Estimates from a network trained on simulations for materials that may not exist

Within ML-DFT-HSE06, hydrogen in an interstitial position in PtS (P42/m, No. 84) (remark: further charges may be stable) is found to have a (0/+) defect level above the top of the valence band of 1.23 eV.
The (001) facet of RhHfAs (Pnma, No. 62) was studied in ML-DFT-r2SCAN, where its E_vac − EF equals 4.13 eV.
BTeAs3 (P4/nmm, No. 129) was studied in ML-DFT-HSE06, where its predicted VBM–CBM gap equals 0.00 eV.
a WIr contact on H-terminated diamond(100) was studied in ML-r2SCAN with HSE06 band edges (remark: this method failed a lab check), where its n-type SBH equals 4.83 eV.